According to ML-HSE, monoclinic TlOsOI4 [C2/m] has a predicted band gap of 0.04 eV.
According to ML-r2SCAN+rVV10, tetragonal Hf4CdIn10Ga [P4mm] has a G-modulus of 52 GPa.
At the ML-RPBE level, the (010) surface of MgFe2Sn2 [Pmmn] shows a DFT (RPBE) adsorption energy for O* of -0.75 eV.
According to ML-r2SCAN+U, triclinic Fe2Nb4O13 [P-1] (remark: without LO-TO splitting) has an ω_max(Γ) of 921 cm^-1.
According to ML-r²SCAN, the (11-1) monoclinic Y2SnF8 surface [C2/m] (from the bulk band edges) has an ionisation energy of 7.01 eV.
At the ML-r2SCAN with HSE06 band edges level, As on S's site in BaCu6Ge2S8 [Pbcm] (remark: further charges may be stable) shows an acceptor level (0/−1) above E_v of 0.55 eV.
According to ML-GGA-PBEsol, monoclinic Ag5ScSe4 [C2/m] has a B_0 of 61 GPa.
At the ML-r²SCAN level, the NbB2–SiGe (100) interface shows an interface energy of 1.47 J/m².